Estimated by a model fitted to DFT

estimated r2SCAN run on 4H-SiC [P63mc], Ti–vacancy pair moving on the Si sublattice, 1- charge state finished: migration barrier = 4.15 eV